Compound  Space group  Case  Method  Remark  Result
Re2Co(111) surface  Cmcm  -  ML-DFT-r2SCAN  -  surface energy 3.2 J/m2
CaGa3(BO3)4(01-12) surface  R32  -  ML-r2SCAN+rVV10  -  surface energy 1.0 J/m2
MgSnAsP  Pc  -  ML-r2SCAN+rVV10  -  hole mass 0.5 m_e
AgCuHgGeS4  I-4  La_{Hg}  ML-DFT-HSE06  further charges may be stable  transition level above valence band (+1/0) 1.0 eV
Os(10-10)/monolayer HfS2 junction  -  -  ML-r2SCAN+rVV10  -  unrelaxed work of separation 1.9 J/m²
molybdenum  -  Ta as a dilute alloying solute  ML-DFT-r2SCAN  -  heat of solution from its element -0.7 eV
yttrium trifluoride  P63/m  Hf_{Y}  ML-DFT-HSE06  further charges may be stable  transition level above valence band (+1/0) 8.4 eV
CaMo2O4(PO4)2  P21/c  -  ML-DFT-r2SCAN  -  static dielectric constant 10